A fitted model's guesses

* TiMn$_2$SiC (space group #63): ML-r2SCAN (remark: probably metallic, and in good metals electrons carry most of the heat) minimum lattice thermal conductivity 1.63 W/m-K
* AgMo4PbAuS10 (space group P63/mmc): ML-r2SCAN lateral contraction ratio ν 0.318